Na3InCr2Se6 (No. 12) was studied in ML-r2SCAN and r2SCAN+rVV10, where its refractive index equals 2.80.
PbSi4O9 (C2) was studied in ML-hybrid DFT (HSE06), where its refractive index equals 1.70.
MgSiO2(CO3) (No. 7) was studied in ML-DFT (r2SCAN), where its refractive index equals 1.533.
Within ML-hybrid DFT (HSE06), CrAs2O5N (No. 31) is found to have a refractive index of 1.95.
In4SbP3 (No. 215) was studied in ML-r2SCAN and r2SCAN+rVV10, where its refractive index equals 3.36.
BaFe2O6 (No. 146) was studied in ML-hybrid DFT (HSE06), where its refractive index equals 2.59.
Within ML-r2SCAN+U and HSE06, Sc2TiVO6 (No. 43) is found to have a refractive index of 2.30.
Al3Ge2SbS8 (No. 166) was studied in ML-hybrid DFT (HSE06), where its refractive index equals 2.81.
SrW2O7 (No. 4) was studied in ML-DFT (r2SCAN), where its refractive index equals 1.99.
Ba3SrNi8Cl24 (No. 30) was studied in ML-hybrid DFT (HSE06), where its refractive index equals 1.83.
Sr2MnGe3(PO4)6 (P-1) was studied in ML-HSE06, of the electrons alone, at long wavelengths, where its refractive index equals 1.663.
BeCrSnF6 (No. 1) was studied in ML-PBEsol+U, where its refractive index equals 1.667.